Machine-learning estimates, not calculations

compound  space group  system  functional  result
beta-gallium(III) oxide  C2/m  Zr-on-Ga substitution next to Cu at an interstitial site  ML-estimated DFT-HSE06  complex binding energy (neutral defects, energy released on pairing) 0.92 eV
zinc-blende GaAs  F-43m  P on As's site next to Sn on Ga's site  ML-DFT-HSE06  complex binding energy (P_As⁰ + Sn_Ga⁺¹ -> (P_As-Sn_Ga)⁺¹, energy released on pairing) 0.01 eV
cubic indium(III) oxide  -  Li-on-In substitution next to an Y-on-In substitution  ML-predicted DFT-HSE06  complex binding energy (neutral defects, energy released on pairing) 0.29 eV
zinc-blende Si₀.₅Ge₀.₅  -  Al-on-Si substitution next to a Ga-on-Si substitution, an ordered alloy  ML-predicted DFT-HSE06  complex binding energy (p-type limit, EF = Ev, energy released on pairing) -0.31 eV